| formula | method | remark | interface separation energy [J m⁻²] |
|---|---|---|---|
| Fm-3m Ag(111) on P42/mnm MgF2(110) | ML-r2SCAN+rVV10 | this method failed a lab check | 0.45 |